Estimated by a model fitted to DFT

{"formula": "polar orthorhombic HfO2", "case": "P on Hf's site next to a vacancy of O", "xc": "ML-HSE06", "remark": "shallow levels aren't counted", "+1/-1 level relative to the VBM [eV]": 4.22}
{"formula": "beta-Ga2O3", "case": "Ag_Ga-H_i complex", "xc": "estimated HSE06", "remark": "shallow levels aren't counted", "position of the +1/0 level above the VBM [eV]": 1.07}
{"formula": "monoclinic ZrO2", "sg": "P21/c", "case": "first-neighbour pair formed by the W-on-Zr substitution and a single In atom replacing Zr", "xc": "estimated HSE06", "remark": "shallow levels aren't counted", "transition level above valence band (+2/+1) [eV]": 0.25}
{"formula": "4H-carborundum", "case": "Zn at the Si position next to vanadium at the Si position", "xc": "estimated HSE06", "remark": "shallow levels aren't counted", "double acceptor level (-/2-) above E_v [eV]": 2.06}
{"formula": "cubic In2O3", "case": "C on O's site next to interstitial Ni", "xc": "ML-estimated HSE06", "remark": "shallow levels aren't counted", "+7/+6 level, VBM-referenced [eV]": 0.52}
{"formula": "alpha-Al2O3", "sg": "R-3c", "case": "substitutional Lu on the Al site paired with N occupying one O site at nearest-neighbour distance", "xc": "surrogate HSE06", "remark": "shallow levels aren't counted", "transition level above valence band (+1/0) [eV]": 1.72}